## NASICON-type NaHf₂(AsO₄)₃
ML-r2SCAN meta-GGA results
hole mass: 2.63 m₀

## monoclinic Ca₃FeTlO₆ [C2/c]
ML-r²SCAN+U results
hole mass: 3.6 m₀

## Cs2VTe2Br [P21/m]
ML-r2SCAN meta-GGA results
hole mass: 5.0 m₀

## trigonal CsSrUCl₆ [P3̄1c]
ML-r²SCAN+U+rVV10 results
hole mass: 48 m₀